Does anyone have the ML-estimated E_g of BaCaGa2SeS4 handy?
It's 2.3 eV.
ML-estimated bulk modulus K [the niobium samarium selenide NbSmSe3] = 60 GPa
Here, Co3(AsO4)2 has an ML-estimated bulk modulus of 84 GPa.
Ge2Ru5; ML-estimated shear modulus; 92 GPa